Surrogate-model predictions for possibly hypothetical materials (not simulated directly)

With ML-r2SCAN+rVV10, we obtain for Al$_{2}$Po$_{2}$Se in Imm2 a m$_{dh}$* of 1.3 m_0. Calculations on SrCaAl6Si2O12(BO3)2 in Pmc21 with ML-r2SCAN+U yield a m$_{dh}$* of 13 m_0. With ML-r2SCAN, we obtain for CdZnS$_{2}$ in I-42d a m$_{dh}$* of 1.7 m_0. Calculations on La8H17ClSn2N3O2P in P-1 with ML-r2SCAN+rVV10 yield a m$_{dh}$* of 2.8 m_0. Calculations on LiMnCrF$_{6}$ in P321 with ML-r2SCAN+U yield a m$_{dh}$* of 17 m_0. Calculations on CsBaPO$_{4}$ in Pnma with ML-r2SCAN yield a m$_{dh}$* of 9 m_0. With ML-r2SCAN+U, we obtain for LiCuV2O6 in R3 a m$_{dh}$* of 16 m_0. Calculations on Cu$_{2}$MnCrO$_{4}$ in P-3m1 with ML-r2SCAN+U yield a m$_{dh}$* of 8 m_0. With ML-r2SCAN+rVV10, we obtain for K$_{2}$ZrSnTe$_{4}$ in Pbcm a m$_{dh}$* of 0.7 m_0. With ML-r2SCAN, we obtain for KZnCrS$_{3}$ in Cmcm a m$_{dh}$* of 2.7 m_0. With ML-r2SCAN, we obtain for Cs2Ca2H9IrPd in P3m1 a m$_{dh}$* of 11 m_0. With ML-r2SCAN+U+rVV10, we obtain for PaTiI$_{6}$ in C2/m a m$_{dh}$* of 12 m_0. With ML-r2SCAN+U+rVV10, we obtain for MnInF$_{5}$ in Pnna a m$_{dh}$* of 8 m_0. Calculations on TiFeRhAl in F-43m with ML-r2SCAN yield a m$_{dh}$* of 0.9 m_0. Calculations on Al$_{4}$Cu$_{4}$Ag$_{2}$W$_{2}$O$_{15}$ in P1 with ML-r2SCAN yield a m$_{dh}$* of 8 m_0. Calculations on La$_{5}$Au$_{5}$O$_{13}$ in P4/m with ML-HSE06 yield a m$_{dh}$* of 6 m_0. Calculations on K$_{4}$Rb$_{2}$Zn$_{2}$O$_{5}$ in C2/m with ML-r2SCAN yield a m$_{dh}$* of 15 m_0. With ML-r2SCAN+rVV10, we obtain for FrTl$_{2}$LaBr$_{6}$ in R3 a m$_{dh}$* of 3.5 m_0. With ML-r2SCAN+rVV10, we obtain for NaIn$_{2}$I$_{3}$ in Immm a m$_{dh}$* of 0.9 m_0. Calculations on Tl$_{4}$Mg$_{3}$Cl$_{10}$ in I4/mmm with ML-r2SCAN+rVV10 yield a m$_{dh}$* of 5 m_0. Calculations on Be$_{2}$La$_{2}$MgPo$_{3}$O$_{12}$ in P3$_{2}$21 with ML-r2SCAN yield a m$_{dh}$* of 4 m_0. Calculations on Sr4AsNSe in Cmcm, #63 with ML-r2SCAN+rVV10 yield a m$_{dh}$* of 1.1 m_0. Calculations on CaNb$_{2}$V$_{2}$O$_{11}$ in R-3m with ML-r2SCAN yield a m$_{dh}$* of 3.2 m_0. Calculations on Ra$_{2}$YbY$_{2}$Sb$_{3}$O$_{14}$ in P4$_{3}$ with ML-r2SCAN yield a m$_{dh}$* of 9 m_0. With ML-r2SCAN+U+rVV10, we obtain for TlBa$_{2}$YBr$_{8}$ in P2/m a m$_{dh}$* of 2.4 m_0. Calculations on Re$_{2}$PtS$_{6}$ in C2/m with ML-HSE06 + SOC yield a m$_{dh}$* of 1.0 m_0. With ML-r2SCAN+U, we obtain for K$_{2}$Fe$_{3}$As$_{4}$O$_{16}$ in P1 a m$_{dh}$* of 9 m_0. With ML-r2SCAN, we obtain for NaSrAl$_{2}$H$_{9}$ in Pnma a m$_{dh}$* of 2.8 m_0. With ML-r2SCAN, we obtain for LaScTiO$_{5}$ in P-3 a m$_{dh}$* of 5 m_0. Calculations on Zn9O17 in P-1 with ML-r2SCAN+U yield a m$_{dh}$* of 5 m_0. With ML-r2SCAN+U, we obtain for CsNiPO4 in Pnma a m$_{dh}$* of 9 m_0. With ML-r2SCAN+U, we obtain for V$_{3}$CoSi$_{2}$Pd$_{3}$O$_{17}$ in P2$_{1}$/c a m$_{dh}$* of 8 m_0.